Neural-network predictions (not first-principles results).

With ML-r²SCAN+rVV10, we obtain for amorphous As5Ge3Se81Si11 (remark: a learned potential made the glass) an energy of formation ΔEf of -0.10 eV/atom.
With ML-DD-RSH-CAM, we obtain for an As vacancy (VAs) in orthorhombic Zn2GaGe4As2P3 (Cccm) (remark: further charges may be stable) a (1−/0) acceptor level above the valence band of 0.37 eV.
Calculations on amorphous Ni52Y37Hf11 oxide with ML-r²SCAN with HSE06's shift (remark: a learned potential made the glass; this method failed a lab check) yield a predicted Tauc gap of 4.34 eV.
With ML-r2SCAN, we obtain for the (103) surface of La5GaSe4 (P-1) an E_vac − EF of 2.70 eV.
With ML-r²SCAN+rVV10, we obtain for amorphous C45H55 at 2.146 g/cm³ (remark: a learned potential made the glass) a modulus of elasticity of 228 GPa.
With ML-HSE06, we obtain for tetragonal BaPm2S4 (I4mm) (remark: 4f levels left out) a predicted band gap of 2.06 eV.
With ML-r²SCAN+rVV10, we obtain for the 1L BiOBr/Al(111) interface a work of adhesion W_adh for rigid separation of 0.29 J/m^2.
With ML-r2SCAN, we obtain for a neutral Rh vacancy (VRh) in tetragonal RhGa2 (P4/mmm) (Rh-rich regime) a formation energy of 1.79 eV.
Calculations on crystalline HfAlN2 on amorphous HfSiO4 with ML-r2SCAN (remark: a learned potential made the glass) yield a work of adhesion Wad for rigid separation of 2.36 J/m^2.
Calculations on bilayer NbFeTe2 with ML-r²SCAN+rVV10 (remark: this method failed a lab check) yield a reversible work of separation per unit interface area of 0.356 J/m^2.
Calculations on zirconium in hexagonal close-packed cobalt at 900 K with ML-r2SCAN yield a grain boundary segregation free energy of -0.87 eV.
With ML-r²SCAN+rVV10 with HSE06 band edges, we obtain for the Hf(0001)/β-YF3-type YF3(111) interface an electron barrier height of 3.12 eV.
Calculations on glassy Si0.55Ti0.45O2 with ML-r2SCAN (remark: a learned potential made the glass) yield a per-atom formation energy of -2.94 eV/atom.
With ML-r2SCAN, we obtain for monoclinic Mg4Zn3Sb2O12 (C2/c) (remark: without LO-TO splitting) a top zone-centre optical mode of 712 cm⁻¹.
Calculations on the (-2 1 1) face of triclinic Ti4Cu3Cr2 (P-1) with ML-PBEsol yield an E_vac − EF of 4.37 eV.
Calculations on TiAl(101) on TeO2(100) (paratellurite structure) with ML-r²SCAN+rVV10 with HSE06 band edges yield an electron barrier height of 1.63 eV.
With ML-HSE06 + spin-orbit coupling, we obtain for the junction between AlSb and In0.375Al0.5Ga0.125As on a (001) InP substrate (remark: this method failed a lab check) a valence band lineup (AlSb measured from In0.375Al0.5Ga0.125As) of 0.69 eV.
With ML-HSE06, we obtain for orthorhombic Tl2YF5 (Pnma) a predicted band gap of 4.66 eV.
With ML-r2SCAN, we obtain for the (1 0 0) face of triclinic C16H13BrO (P-1) a VBM depth below vacuum of 5.31 eV.
Calculations on MoB on Si(110), with segregated In with ML-r²SCAN with HSE06 band edges (remark: this method failed a lab check) yield an electron barrier height of 0.50 eV.
Calculations on amorphous Be2Y2O5 on GaN with ML-r²SCAN with hybrid band edges (remark: a learned potential made the glass; this method failed a lab check) yield a conduction-edge offset (Be2Y2O5 minus GaN) of 1.93 eV.
With ML-r2SCAN, we obtain for tetragonal Hf2(CN2)F6 (P4_2/mcm) a hole effective mass mp* of 1.51 mₑ.
Calculations on the hexagonal CuAlO2(10-10)/monoclinic Ag2SiS3(001) heterojunction with ML-r²SCAN+rVV10 with HSE06 band edges yield a valence band lineup (CuAlO2 measured from Ag2SiS3) of -0.32 eV.
With ML-r²SCAN+rVV10, we obtain for glassy Al0.38Zr0.34La0.28O1.67 (remark: a learned potential made the glass) an energy of formation ΔEf of -3.56 eV/atom.
With ML-r2SCAN, we obtain for the (1 3 1) face of orthorhombic KGaOS (Cmcm) a VBM depth below vacuum of 5.03 eV.
With ML-r2SCAN, we obtain for the (0 1 0) face of orthorhombic BaYO2Cl (Cmcm) a VBM depth below vacuum of 5.97 eV.
Calculations on Ba3La9O15N (Pm) with ML-r²SCANh (remark: without LO-TO splitting) yield a top zone-centre optical mode of 576 cm⁻¹.
With ML-r²SCAN+rVV10 with HSE06 band edges, we obtain for the Ni(001)/rhombohedral perovskite-type LaAlO3(10−10) interface an electron barrier height of 1.97 eV.
Calculations on cubic TaMnRuRh (F-43m) with ML-r2SCAN yield a shear modulus of 101 GPa.
With ML-r2SCAN, we obtain for tetragonal Y2MgPd (P4/mmm) a bulk modulus B0 of 60 GPa.
With ML-r2SCAN, we obtain for orthorhombic Sc6CrSe2S14 (Fmmm) (remark: without LO-TO splitting) a top zone-centre optical mode of 402 cm⁻¹.
With ML-r2SCAN, we obtain for Mo2B on β-Ga2O3(100) an interfacial energy of 2.10 J/m^2.